compound, space group, system, functional, result
K3SiN2, No. 194, (10-10) face, ML-DFT (r2SCAN), electron work function 2.02 eV
LaNiNb2N4, Cmcm, (111) surface, ML-DFT (PBEsol), surface energy γ 1.53 J m-2